ML estimates for possibly hypothetical materials.

Compound; Space group; System; Theory; Remark; Result
AgCu2TaTe2S2; I-4m2; H at an interstitial site; an ML model of the study of a defect (r2SCAN, against HSE06's band edges); further charges may be stable; defect formation energy for a midgap Fermi level, minimized over the allowed atomic chemical potentials 1.99 eV
film of yttrium monosulfide on aluminum antimonide (001); -; -; ML-r2SCAN with HSE06 band edges; this method failed a lab check; n-type Schottky barrier 1.21 eV
Ta2Mn4Co6GeRu3; Cmcm; -; ML-r2SCAN meta-GGA; -; Drude plasma energy ħΩ_p 2.45 eV
Mg2ZrO4; Imma; neutral vacant O site, O-rich conditions; ML-r2SCAN meta-GGA; -; formation energy E_f 7.01 eV
amorphous Al54Zr33Y13 oxynitride with 40% N; -; -; ML-r2SCAN+rVV10; a learned potential made the glass; energy of formation -2.62 eV per atom
Na14Cd2O9; P-3; substitutional Eu on the Cd site, in the growth limit that most favours this defect; ML-r2SCAN with HSE06 band edges; further charges may be stable; defect formation energy at mid-gap -0.06 eV
La2Cu4SnGe3; P-4m2; (102) surface; an ML model of the study of adsorption in HSE06 (starting from r2SCAN's structures); -; ΔE_O* (HSE06) -0.85 eV
C12H8BrF3N2O3; P-1; -; ML-r2SCAN+rVV10; -; hole effective mass 9.6 m0